* GaGe (111) [Cmcm]: ML-r2SCAN workfunction 4.39 eV
* AsGaTa [P4/nmm]: ML-HSE06 estimated electronic band gap 0.00 eV
* interface of InAs with ZnS₁₋ₓTeₓ (x = 0.6875) (substrate: GaAs(001)): ML-HSE06 + spin-orbit coupling (remark: this method failed a lab check) barrier height for electrons going from the first layer to the second layer 1.10 eV
* Au₂Ca₂Mn₂Rh₃Sc [I4/mmm]: ML-r2SCAN estimated electronic band gap 0.00 eV
* BaCaCl₂H₄Sr (103) [I4mm]: ML-r2SCAN surface energy 0.41 J/m²
* Ag₅Cl₇ [P-1]: ML-r2SCAN+rVV10 ħω_p 1.74 eV
* Cu₂O₁₂Y₄Zn₉ [P2₁/m]: ML-r2SCAN incompressibility 117 GPa
* AuRe₃Sb₅Ti₁₀W₃ [P-31m]: ML-r2SCAN ħω_p 2.28 eV
* O₄PdScZn [C2/c]: ML-r2SCAN effective mass of electrons 0.92 m_0
* monolayer SnS2 on Ti3C2Cl2: ML-r2SCAN+rVV10 unrelaxed work of adhesion 0.23 J/m²
* Nb₆PbPt [F4₁32]: ML-r2SCAN formation energy -0.18 eV atom⁻¹
* Ta3V10Si6C2 [P-31m]: ML-r2SCAN resistivity ρ at 300 K 51 μΩ-cm
* In₄S₃Se₃ [I-4m2], S vacancy: ML-r2SCAN+rVV10 with HSE06 band edges (remark: further charges may be stable) (0/1−) CTL above the VBM 1.57 eV
* Mg3Al2O8 [Cmce]: ML-r2SCAN+U and HSE06 total (electronic + ionic) dielectric constant 6.7
* amorphous 52.4HfO₂–25.6TeO₂–11.6Ta₂O₅–10.4Nb₂O₅ (mol%): ML-r2SCAN+rVV10 (remark: a learned potential made the glass) Young's modulus of elasticity 92 GPa
* Au₂O₆Pt [Pnnm], neutral O vacancy, at the O-rich extreme: ML-r2SCAN defect formation energy 1.13 eV